Estimates for ideal, clean interfaces

ML-estimated r2SCAN+rVV10 predicts that the trigonal Ta₂C(0001)/orthorhombic BiVO₄(010) interface (remark: this method failed a lab check: work of separation) has a W_sep of 3.07 J/m2. ML-estimated r2SCAN+rVV10 predicts that Mo(110) on TiSi-ended Ti₅Si₃(0001) (Mn5Si3 structure) (remark: this method has passed no lab check, and failed one on pairs that react) has a W_sep of 4.5 J/m2. ML-estimated r2SCAN+rVV10 gives the MgCu2-type YNi₂(111)/rhombohedral CaSnF₆(011̄2) interface (remark: this method failed a lab check: work of separation) a W_sep of 2.66 J/m2. ML-estimated r2SCAN+rVV10 gives the hexagonal Tc(0001)/orthorhombic Y₄C₅(100) interface a W_sep of 2.16 J/m2.